Machine-learning estimates for known or invented materials (not first-principles results):

When Ba2Ru2CuGe3 (C2) is calculated with ML-r²SCAN, the maximum ρλ over the transport axes is 54 ×10⁻¹⁶ Ω m².
When Ir2RhFe3 (No. 71) is calculated with ML-r²SCAN, the maximum ρλ over the transport axes is 22.3 ×10⁻¹⁶ Ω m².
We ran ML-r²SCAN on InCuSc (No. 189) and found that its maximum ρλ over the transport axes is 96 ×10⁻¹⁶ Ω m².
We ran ML-r²SCAN on AlZn3Sr2 (No. 69) and found that its maximum ρλ over the transport axes is 21.4 ×10⁻¹⁶ Ω m².